Output of a DFT surrogate

With ML-DFT (r2SCAN), we obtain for Ni1 Ta3 Ti2 (R-3m, no. 166) a bare plasma frequency ωpl of 3.24 eV.

Calculations on the point defect H_i in ordered CdSe0.2S0.8 (R3m, no. 160) with ML-DD-RSH-CAM (remark: further charges may be stable) yield a trap level Et − Ev (0/+) of 2.18 eV.

With ML-hybrid DFT (HSE06), we obtain for B12 Br12 Sn1 (R3, no. 146) a predicted bandgap energy of 3.39 eV.

With ML-DFT (r2SCAN), we obtain for Ni2 Sn5 (P-3m1, no. 164) a bulk modulus K of 79 GPa.

Calculations on a dilute solid solution of gallium in fcc Ag with ML-DFT (r2SCAN) yield an enthalpy of solution from the pure element of -0.03 eV.

Calculations on W3 Zn2 Zr1 (P63/mmc, no. 194) with ML-DFT (r2SCAN) yield a bare plasma frequency ωpl of 3.77 eV.

With ML-r2SCAN with HSE06 band edges, we obtain for a Nb3Rh/AlGaN2(0001) Schottky junction (remark: this method failed a lab check) an n-type SBH of 1.14 eV.

With ML-RPBE, we obtain for the (110) surface of Zr2GeSiAsTe (P4/nmm) an Ead of S using RPBE of -1.54 eV.